Q: What does ML-r2SCAN meta-GGA give for Cu and Bi on each other's sites in Bi2Cu2O5 in Pbcm, #57 (charge: 0)?
A: The swap energy ΔE_swap for two nearby atoms is 1.93 eV.

Task: estimate the ML-r2SCAN meta-GGA result for Ir and Mg on each other's sites in Sr2MgIr in R3m, #160 (charge: 0).
Answer: swap energy ΔE_swap for two nearby atoms 1.56 eV

Task: estimate the ML-r2SCAN meta-GGA result for Sb and Pd on each other's sites in Pd21Sb8 in I41/a (charge: 0).
Answer: swap energy ΔE_swap for two nearby atoms 1.89 eV

Q: What does ML-r2SCAN meta-GGA give for Ru and Sb on each other's sites in Ru2Sb in P4/nmm, #129 (charge: 0)?
A: The swap energy ΔE_swap for two nearby atoms is 2.22 eV.

Task: estimate the ML-r2SCAN meta-GGA result for Se and Cu on each other's sites in Co3Cu9Se3S4 in I212121, #24 (charge: 0).
Answer: swap energy ΔE_swap for two nearby atoms 2.79 eV

Task: estimate the ML-r²SCAN+rVV10 result for Te and Se on each other's sites in GeSeTe in P21/c, #14 (charge: 0).
Answer: swap energy ΔE_swap for two nearby atoms 0.30 eV

Q: What does ML-r2SCAN meta-GGA give for Ra and Sb on each other's sites in Ra2BSb2SF17 in P4/nmm (charge: 0)?
A: The swap energy ΔE_swap for two nearby atoms is 3.55 eV.

Task: estimate the ML-r²SCAN+U result for O and Cu on each other's sites in V5Cu2C5O24 in P-3m1 (charge: 0).
Answer: swap energy ΔE_swap for two nearby atoms 3.53 eV

Q: What does ML-r2SCAN meta-GGA give for Am and Pr on each other's sites in Pr2AmO2 in I4/mmm, #139 (charge: 0)?
A: The swap energy ΔE_swap for two nearby atoms is 0.93 eV.

Task: estimate the ML-r2SCAN meta-GGA result for Au and Sc on each other's sites in AuSc3 in Cmce, #64 (charge: 0).
Answer: swap energy ΔE_swap for two nearby atoms 1.65 eV

Task: estimate the ML-r2SCAN meta-GGA result for Al and Ta on each other's sites in Ba4AlTaO8 in Cmmm, #65 (charge: 0).
Answer: swap energy ΔE_swap for two nearby atoms 0.75 eV

Task: estimate the ML-r2SCAN meta-GGA result for Ga and In on each other's sites in ordered In1.5Ga0.5O3 in Ia-3, #206 (charge: 0).
Answer: swap energy ΔE_swap for two nearby atoms 0.00 eV

Task: estimate the ML-r²SCAN+rVV10 result for As and S on each other's sites in arsenious sulfide in P-1, #2 (charge: 0).
Answer: swap energy ΔE_swap for two nearby atoms 1.68 eV

Q: What does ML-r2SCAN meta-GGA give for Y and Mn on each other's sites in Ag2MnY in Fm-3m, #225 (charge: 0)?
A: The swap energy ΔE_swap for two nearby atoms is 0.53 eV.

Q: What does ML-r2SCAN meta-GGA give for Fe and Ir on each other's sites in Hf4FeIr3 in I4/mmm, #139 (charge: 0)?
A: The swap energy ΔE_swap for two nearby atoms is -0.10 eV.

Task: estimate the ML-r2SCAN meta-GGA result for Ca and Si on each other's sites in ordered CaGe0.75Si0.25 in Pmm2, #25 (charge: 0).
Answer: swap energy ΔE_swap for two nearby atoms 3.37 eV

Q: What does ML-r²SCAN+rVV10 give for Mg and Be on each other's sites in Mg2Be12CdTe10Se5 in I4/mcm (charge: 0)?
A: The swap energy ΔE_swap for two nearby atoms is 0.10 eV.

Q: What does ML-r2SCAN meta-GGA give for Cu and Ir on each other's sites in MgCu3Ir4O12 in Im-3, #204 (charge: 0)?
A: The swap energy ΔE_swap for two nearby atoms is 1.02 eV.

Task: estimate the ML-r2SCAN meta-GGA result for Sb and Zr on each other's sites in ZrMnSb in F-43m (charge: 0).
Answer: swap energy ΔE_swap for two nearby atoms 2.81 eV

Q: What does ML-r2SCAN meta-GGA give for C and Ti on each other's sites in Ti6CBi in R-3m, #166 (charge: 0)?
A: The swap energy ΔE_swap for two nearby atoms is 5.15 eV.

Task: estimate the ML-r²SCAN+U result for Co and W on each other's sites in Ra2CoWO6 in Fm-3m, #225 (charge: 0).
Answer: swap energy ΔE_swap for two nearby atoms 3.59 eV

Q: What does ML-r2SCAN meta-GGA give for Mg and Rh on each other's sites in MgWRh6 in P4/mmm, #123 (charge: 0)?
A: The swap energy ΔE_swap for two nearby atoms is 1.08 eV.

Task: estimate the ML-r2SCAN meta-GGA result for I and Li on each other's sites in LiMg2IO6 in R3, #146 (charge: 0).
Answer: swap energy ΔE_swap for two nearby atoms 5.70 eV

Task: estimate the ML-r2SCAN meta-GGA result for Sn and Pt on each other's sites in La2Pt4AuSn3 in P-4m2, #115 (charge: 0).
Answer: swap energy ΔE_swap for two nearby atoms 1.03 eV

Q: What does ML-r2SCAN meta-GGA give for S and Sc on each other's sites in Sc2PbS in R3m, #160 (charge: 0)?
A: The swap energy ΔE_swap for two nearby atoms is 6.08 eV.

Q: What does ML-r2SCAN meta-GGA give for Ba and Cu on each other's sites in BaSr2Cu3O6 in C2/m, #12 (charge: 0)?
A: The swap energy ΔE_swap for two nearby atoms is 2.71 eV.

Q: What does ML-r2SCAN meta-GGA give for In and As on each other's sites in InAsO4 in I41/amd (charge: 0)?
A: The swap energy ΔE_swap for two nearby atoms is 5.46 eV.

Q: What does ML-r2SCAN meta-GGA give for Co and Ga on each other's sites in MnCoGa in P63/mmc, #194 (charge: 0)?
A: The swap energy ΔE_swap for two nearby atoms is 0.66 eV.

Task: estimate the ML-r2SCAN meta-GGA result for Ge and Ir on each other's sites in Mo2Ir3Ge5 in C2/m, #12 (charge: 0).
Answer: swap energy ΔE_swap for two nearby atoms 1.87 eV

Q: What does ML-r2SCAN meta-GGA give for Ga and Ta on each other's sites in Ta2Ga in P63/mmc, #194 (charge: 0)?
A: The swap energy ΔE_swap for two nearby atoms is 1.97 eV.

Q: What does ML-r²SCAN+U give for As and Sc on each other's sites in Eu3ScAsO6 in R-3c, #167 (charge: 0)?
A: The swap energy ΔE_swap for two nearby atoms is 1.63 eV.

Q: What does ML-r2SCAN meta-GGA give for As and Th on each other's sites in Sr2ThAl2As2Se4 in P21, #4 (charge: 0)?
A: The swap energy ΔE_swap for two nearby atoms is 3.63 eV.